Estimates, from a fitted model

# ML-estimated hardness [HV]; ML-estimated rigidity [GPa]; ML-estimated volume modulus [GPa]; ML-estimated thermal conductivity λ [W/(m K)]
Cr₀.₁FeCo₁.₉Ge: 620, 78, 212, 42
Tb₀.₉Gd₀.₁BRh₃: 688, 72, 180, 12
Pb₀.₉Mn₀.₀₇Nb₁.₉₃Ti₀.₁Sb₀.₀₁O₆: 469, 51, 118, 1.5
Co₀.₉₆Fe₀.₀₁₅Ni₀.₀₂₃₂Mn₀.₀₀₅₈SbS₀.₉₉₆: 934, 72, 114, 5.5
AgB: 486, 52, 122, 48
Rb2SbTe3Se6: 81, 9.4, 17.2, 0.45
Pr₄AlO₃: 527, 48.9, 94, 7.9
TbB₂Rh₂: 883, 55, 176, 27
CoTeSeS: 349, 37.1, 68, 2.7
Ta₀.₉Re₀.₁: 427, 84, 216, 29
orthorhombic LuCoSi (Pnma, #62): 897, 76, 129, 7.2
SrNdCuTe₃: 181, 19.6, 39.9, 1.1
InAu: 142, 20.8, 80, 63
BeCo₂: 492, 87, 188, 52
KEr₂Na₃S₅: 195, 24.1, 41.9, 1.6
CaDyAgS₃: 226, 31.6, 63, 1.3
Ni₂Mn₁.₇₅In₀.₂₅: 382, 59, 126, 37
AgPtRhS4: 349, 29.6, 96, 2.8
Si₀.₇₆Ge₀.₂₄C: 2918, 185, 217, 130
Hf₄C₃: 1498, 124, 206, 31
GaCo2: 468, 64, 174, 19
PtB₆: 2402, 133, 232, 34
Na₂ZnTiO₄: 439, 31.0, 73, 2.8
NdSnAu₂: 235, 21.8, 93, 19